Estimated by a model fitted to DFT

compound, space group, system, method, remark, result
wurtzite AlN, -, nearest-neighbor pair of S replacing a N atom and Re on the Al site, estimated HSE06, shallow levels aren't counted, E(+2/+1) − E_VBM 2.43 eV
CaF2, -, "substitutional Lu on the Ca sublattice diffusing with a Ca vacancy in charge state -1, fluorite-type", estimated r2SCAN, -, energy barrier for diffusion (excluding formation) 2.43 eV
3C-SiC, F-43m, single C atom replacing Si and Cl at a site normally held by C on neighbouring sites, ML-predicted HSE06, shallow levels aren't counted, E(+1/0) − E_VBM 2.19 eV
monoclinic ZrO2, P21/c, Be_Zr-Fe_i pair, ML-HSE06, -, binding energy when E_F lies at the host's own trapped hole's level 0.88 eV
monoclinic HfO2, P21/c, interstitial Cu with an interstitial H atom as its nearest neighbour, estimated HSE06, shallow levels aren't counted, transition level for +3/+2 relative to the VBM 2.06 eV
diamond cubic Si, -, Co_i-Mn_i complex, ML-predicted HSE06, -, fixed-charge binding energy (q = 0) 0.75 eV
zinc-blende GaP, -, Li replacing a Ga atom paired with a Ta atom occupying a Ga site, ML-HSE06, -, binding energy of the pair in charge state -2 0.19 eV
zinc-blende GaAs, -, Si at an As site paired with W at a Ga site, ML-estimated HSE06, -, binding energy (positive if they attract) (Fermi level at the valence band's top) 1.17 eV
quartz-type GeO2, -, Y-on-Ge substitution immediately neighbouring Mg at a site normally held by Ge, ML-estimated HSE06, -, reaction energy gain for Mg_Ge(-1) + Y_Ge(-1) → Mg_Ge–Y_Ge(-2) 0.2 eV
fluorite-type CoSi2, -, vacancy-mediated B_Co (V_Co partner), surrogate r2SCAN, -, migration barrier 2.41 eV
bixbyite In2O3, Ia-3, tellurium at an oxygen site beside sulfur on the oxygen site, ML-estimated HSE06, -, "energy lowering upon pairing, S_O(0) + Te_O(0) → S_O–Te_O(0) 0.36 eV"
wurtzite BeO, P63mc, single C atom replacing O next to Li on the Be sublattice, surrogate HSE06, -, binding energy (Fermi level at the conduction band's bottom) -1.43 eV